# Machine-learning estimates for known or invented materials

formula & space group & system & functional & result \\
\hline
Zn5Mg & C2/m & (131) surface & ML-RPBE & E_ad of S using RPBE -1.0 eV \\
CoSc₃(100) surface & #62 & - & an ML model of the study of adsorption in HSE06+D4 (starting from r²SCAN+rVV10's structures) & S* adsorption energy ΔE_ads (hybrid DFT, HSE06+D4) -3.9 eV \\
NbZr₃N(130) surface & #63 & - & ML-DFT-r2SCAN & E_ad of H using r²SCAN -1.4 eV \\
SnCaBCl₂O₃(101̄0) surface & #157 & - & ML-RPBE & E_ad of H using RPBE 0.2 eV \\
Ga₂Pd₃Ca(0001) surface & #194 & - & ML-RPBE & E_ad of N using RPBE 0.5 eV \\
Cd₄TeS₃(210) surface & #215 & - & ML-RPBE & E_ad of H using RPBE 0.7 eV \\
Mn3V12H3C11 & R-3 & (11-23) surface & ML-DFT-r2SCAN & E_ad of N using r²SCAN -1.2 eV \\
ZrTi2V12B3N6 & P2/m & (001) surface & ML-DFT-r2SCAN & E_ad of N using r²SCAN -0.9 eV \\
HfCu₃Se₄(100) surface & #215 & - & ML-RPBE & E_ad of H using RPBE 0.2 eV \\
Zn₂N(110) surface & #123 & - & ML-RPBE & E_ad of S using RPBE -0.4 eV \\
HgBiSb & R3m & (0001) surface & ML-DFT-r2SCAN & E_ad of H using r²SCAN 0.7 eV \\
Mn₃ScY₂Ge₃(0001) surface & #194 & - & ML-DFT-r2SCAN & E_ad of O using r²SCAN -3.0 eV \\
Mn3Al11Fe4Sn12 & P1 & (1-10) surface & an ML model of the study of adsorption in HSE06 (starting from r²SCAN+rVV10's structures) & CO adsorption energy (HSE06) -1.6 eV \\
W₄FeSc₇O₂₄(101) surface & #11 & - & ML-BEEF-vdW, on RPBE's structures & BEEF-vdW chlorine adsorption energy E_ads 0.4 eV \\
Co₅Ce₂B₂(202̄1) surface & #194 & - & ML-RPBE & E_ad of C using RPBE 1.4 eV \\
Ge₃SSe₂(011̄3) surface & #156 & - & an ML model of the study of adsorption in HSE06+D4 (starting from r²SCAN+rVV10's structures) & O* adsorption energy ΔE_ads (hybrid DFT, HSE06+D4) 0.9 eV \\
VFe3W2 & I-4m2 & (110) surface & ML-RPBE & E_ad of H using RPBE -0.7 eV \\
BiAg₅Ca₆(100) surface & #71 & - & ML-RPBE & E_ad of H using RPBE -0.4 eV \\
BaCuNi₃(100) surface & #221 & - & ML-DFT-r2SCAN & E_ad of H using r²SCAN -0.7 eV \\
Sc₂PbTe₄(101) surface & #62 & - & ML-RPBE & E_ad of H using RPBE 0.6 eV \\
CaRaSiO₄(110) surface & #62 & - & ML-DFT-r2SCAN & E_ad of N using r²SCAN 1.8 eV \\
In₄MgHfY₂(010) surface & #63 & - & ML-RPBE & E_ad of H using RPBE 0.0 eV \\
Mo₃FePdP₅(132̄) surface & #12 & - & an ML model of the study of adsorption in HSE06 (starting from r²SCAN's structures) & HSE06 adsorption energy of S -1.3 eV \\
Y5Ti3Nb2Si5 & P63/mcm & (0001) surface & ML-BEEF-vdW, on RPBE's structures & E_ads of OH (BEEF-vdW) -2.6 eV \\
Fe₂Ge(011̄3) surface & #164 & - & ML-RPBE & ΔE_ads(CO) at the RPBE level -1.4 eV \\
VNi5Rh6 & Immm & (103) surface & ML-DFT-r2SCAN & adsorption energy of CO calculated with the r²SCAN functional -2.2 eV \\
rubidium perrhenate (RbReO₄) & #62 & (100) face & ML-RPBE & ΔE_ads(OH) at the RPBE level 2.4 eV \\
Zr₂HfN(101̄4) surface & #194 & - & an ML model of the study of adsorption in HSE06 (starting from r²SCAN's structures) & HSE06 adsorption energy of Cl -3.3 eV \\
W₄Sb₃(001) surface & #63 & - & an ML model of the study of adsorption in HSE06 (starting from r²SCAN+rVV10's structures) & CO adsorption energy (HSE06) -0.5 eV \\
CuFeTi₂(100) surface & #225 & - & an ML model of the study of adsorption in HSE06 (starting from r²SCAN's structures) & H₂O adsorption energy (HSE06) -0.8 eV \\
Er3Ti2Cu3GeAs3O5 & P3m1 & (10-10) surface & ML-DFT-r2SCAN & E_ad of F using r²SCAN -2.3 eV \\
Bi₂Pd₃Ca(201̄) surface & #12 & - & an ML model of the study of adsorption in HSE06+D4 (starting from r²SCAN's structures) & S* adsorption energy ΔE_ads (hybrid DFT, HSE06+D4) -1.4 eV \\